Calculated results with some random noise added

Formula  Symmetry  System  Functional  Remark  Result
wurtzite GaN  P63mc  one Ge atom in place of a host Ga atom paired with one Al atom in place of a host Ga atom at nearest-neighbour distance  approximate HSE06  -  binding energy with pair and constituents neutral -0.22 eV
Ge  Fd-3m  Mo migration by the interstitial mechanism, diamond-cubic, charge +1, unpaired electrons: 1  approximate r2SCAN  The search reached its limit of time before it had tried every likely hop, so a lower path is likelier than usual; The program warned of excitonic_instability at the lowest form or on the highest hop, so an electronic state may not be the lowest; If the spin changes on the way, to 3 unpaired electrons, the barrier in r2SCAN could be as low as 0.68 eV; If the spin changes on the way, to 5 unpaired electrons, the barrier in r2SCAN in the smaller cell could be as low as 0.83 eV  migration barrier (in all three dimensions) 1.2 eV